Compound	Space group	System	Theory	Remark	Trap level E_t − E_v (+/0) [eV]
lanthanum diarsenide	P2₁/c	Ta_As defect	ML-HSE06 hybrid DFT	further charges may be stable	0.2